Surrogate-model predictions for possibly hypothetical materials (not first-principles results).

According to ML-DFT (r2SCAN), rhombohedral Cu2ZnSi (space group R-3m, no. 166) has a wavelength of the dip in R(λ) of 538 nm.
According to ML-DFT (r2SCAN), SrLa2Ir3 (space group Pca21) has a wavelength of the dip in R(λ) of 502 nm.
According to ML-DFT (r2SCAN), LaTmAuGa (space group F-43m) has a wavelength of the dip in R(λ) of 633 nm.
At the ML-DFT (r2SCAN) level, Ca2PdIr4Ge3 (space group P-4m2) shows a wavelength of the dip in R(λ) of 514 nm.
At the ML-DFT (r2SCAN) level, tetragonal NbRhAu2 (space group P4/nmm, no. 129) shows a wavelength of the dip in R(λ) of 497 nm.
At the ML-DFT (r2SCAN) level, orthorhombic YAlGaGe3C3 (space group Cmcm, no. 63) shows a wavelength of the dip in R(λ) of 512 nm.
At the ML-DFT (r2SCAN) level, orthorhombic Mg3ZrCu (space group Cmcm, no. 63) shows a wavelength of the dip in R(λ) of 480 nm.
According to ML-DFT (r2SCAN), Y3ScMg2 (space group P4/mmm) has a wavelength of the dip in R(λ) of 499 nm.
According to ML-DFT (r2SCAN), monoclinic La4PtN (space group C2/c, no. 15) has a wavelength of the dip in R(λ) of 410 nm.
At the ML-DFT (r2SCAN) level, orthorhombic ScGa2Ni2Ag10Pt3 (space group Cmcm, no. 63) shows a wavelength of the dip in R(λ) of 510 nm.
At the ML-DFT (r2SCAN) level, hexagonal Ti6RhSe2 (space group P-62m, no. 189) shows a wavelength of the dip in R(λ) of 450 nm.
At the ML-DFT (r2SCAN) level, Y2Zn3Sn (space group Pmm2) shows a wavelength of the dip in R(λ) of 462 nm.
At the ML-DFT (r2SCAN) level, hexagonal WTe (space group P63/mmc, no. 194) shows a wavelength of the dip in R(λ) of 524 nm.
At the ML-DFT (r2SCAN) level, MgAg6Hf (space group P4/mmm) shows a wavelength of the dip in R(λ) of 475 nm.
At the ML-DFT (r2SCAN) level, cubic CuAuN (space group F-43m, no. 216) shows a wavelength of the dip in R(λ) of 519 nm.
According to ML-DFT (r2SCAN), monoclinic NiPtGa6 (space group C2/m, no. 12) has a wavelength of the dip in R(λ) of 541 nm.
At the ML-DFT (r2SCAN) level, rhombohedral Ni3Bi2S2 (space group R-3m, no. 166) shows a wavelength of the dip in R(λ) of 524 nm.
At the ML-DFT (r2SCAN) level, Co2Rh2Ga3Al (space group Pn-3m) shows a wavelength of the dip in R(λ) of 490 nm.
According to ML-DFT (r2SCAN), tetragonal Ag2MnSn (space group P4/mmm, no. 123) has a wavelength of the dip in R(λ) of 529 nm.
At the ML-DFT (r2SCAN) level, monoclinic Sr3Zn8Al3 (space group C2/m, no. 12) shows a wavelength of the dip in R(λ) of 566 nm.
According to ML-DFT (r2SCAN), LaPt2GaSi (space group Imm2) has a wavelength of the dip in R(λ) of 447 nm.
According to ML-DFT (r2SCAN), LuAl4Fe3Co2 (space group Pmmm) has a wavelength of the dip in R(λ) of 466 nm.
According to ML-DFT (r2SCAN), tetragonal SrK2AgN (space group P4/mmm, no. 123) has a wavelength of the dip in R(λ) of 555 nm.
According to ML-DFT (r2SCAN), monoclinic Sr2B2Ir2Pt5 (space group C2/m, no. 12) has a wavelength of the dip in R(λ) of 495 nm.
According to ML-DFT (r2SCAN), tetragonal SrMnAuP (space group P4/nmm, no. 129) has a wavelength of the dip in R(λ) of 511 nm.
At the ML-DFT (r2SCAN) level, tetragonal SrMgAu2Ga (space group I-4m2, no. 119) shows a wavelength of the dip in R(λ) of 457 nm.
At the ML-DFT (r2SCAN) level, YNiGe2 (space group Cmcm) shows a wavelength of the dip in R(λ) of 512 nm.
At the ML-DFT (r2SCAN) level, tetragonal Ni4RhGa5 (space group P4/mmm, no. 123) shows a wavelength of the dip in R(λ) of 575 nm.
At the ML-DFT (r2SCAN) level, monoclinic V4ZnIn (space group C2/m, no. 12) shows a wavelength of the dip in R(λ) of 597 nm.
At the ML-DFT (r2SCAN) level, tetragonal Sc3Pd4Cu (space group P4/mmm, no. 123) shows a wavelength of the dip in R(λ) of 489 nm.
At the ML-DFT (r2SCAN) level, Mg2AgSn (space group P21/m) shows a wavelength of the dip in R(λ) of 636 nm.
According to ML-DFT (r2SCAN), Ti2RuPt (space group P4/mmm) has a wavelength of the dip in R(λ) of 561 nm.